Calculated results with some random noise added

According to approximate HSE, Nb on Hf's site next to Y on Hf's site in monoclinic HfO2 [P21/c] has a binding energy (positive if they attract) (Nb_Hf(-1) + Y_Hf(-1) → Nb_Hf–Y_Hf(-2)) of -0.21 eV.